Machine-learning estimates, not calculations

## wurtzite AlN, Al monovacancy as a nearest neighbour of Fe occupying one Al site
estimated HSE06 results
remark: shallow levels aren't counted
transition level above valence band (-1/-2): 2.38 eV

## diamond cubic Si [Fd-3m], nearest-neighbour configuration of Na at an interstitial site and a single Fe interstitial
ML-estimated HSE06 results
remark: shallow levels aren't counted
transition level above valence band (+2/+1): 0.33 eV

## C [Fd-3m], complex of chlorine at a carbon site and a Lu_C substitution
ML-predicted HSE06 results
remark: shallow levels aren't counted
(+1/0) level measured from the valence band maximum: 3.23 eV

## α-quartz GeO2 [P3121], Al on the Ge sublattice with one Lu atom in place of a host Ge atom as its nearest neighbour
estimated HSE06 results
remark: shallow levels aren't counted
(-1/-2) level measured from the valence band maximum: 3.17 eV

## 2H-WSe2, one K atom in place of a host W atom immediately neighbouring substitutional Sn on the W site
surrogate HSE06 results
remark: shallow levels aren't counted
position of the -2/-3 level above the VBM: 1.08 eV

## monoclinic ZrO2, single Sn atom replacing Zr with substitutional Y on the Zr site as its nearest neighbour
surrogate HSE06 results
remark: shallow levels aren't counted
location of ε(0/-1) above the valence band edge: 0.66 eV

## c-BN, complex of substitutional C on the N sublattice and Na replacing a B atom
ML-predicted HSE06 results
remark: shallow levels aren't counted
energy of the -1/-2 transition above the valence band top: 3.07 eV

## beta-Ga₂O₃ [#12], defect pair of vanadium at an interstitial site and Si incorporated on the Ga sublattice
estimated hybrid DFT (HSE06) results
remark: shallow levels aren't counted
(+4/+3) defect level above the top of the valence band: 1.74 eV

## α-Al2O3, H atom at an interstitial site beside As in place of one O atom
ML-estimated HSE06 results
remark: shallow levels aren't counted
+4/+2 level, VBM-referenced: 1.21 eV

## rock-salt MgO, Li occupying one Mg site directly beside substitutional Ni on the Mg site
ML-predicted HSE06 results
remark: shallow levels aren't counted
0/-1 level, VBM-referenced: 1.77 eV

## α-quartz SiO2 [P3221], Cu atom occupying a Si site paired with a S atom occupying an O site
ML-predicted HSE06 results
remark: shallow levels aren't counted
E(+3/+2) − E_VBM: 0.56 eV

## bixbyite In2O3, nearest-neighbour configuration of a single Na atom replacing In and Na at a site normally held by In
ML-estimated HSE06 results
remark: shallow levels aren't counted
transition level above valence band (+1/0): 0.15 eV

## wurtzite ZnO [P63mc], nearest-neighbour configuration of Sb on the Zn sublattice and substitutional Li on the Zn site
ML-estimated HSE06 results
remark: shallow levels aren't counted
+1/0 thermodynamic level (from VBM): 2.14 eV

## 4H-SiC [P63mc], nearest-neighbour configuration of Sc on the Si sublattice and substitutional Ag on the C site
ML-predicted HSE06 results
remark: shallow levels aren't counted
E(+2/+1) − E_VBM: 0.28 eV

## HfZrO4 [Pc], O atom occupying a Hf site next to the Zr vacancy, an ordered alloy
ML-predicted HSE06 results
remark: shallow levels aren't counted
transition level above valence band (-3/-4): 2.13 eV

## wurtzite GaN, interstitial Cl next to interstitial H
ML-predicted HSE06 results
remark: shallow levels aren't counted
transition level above valence band (+1/0): 1.83 eV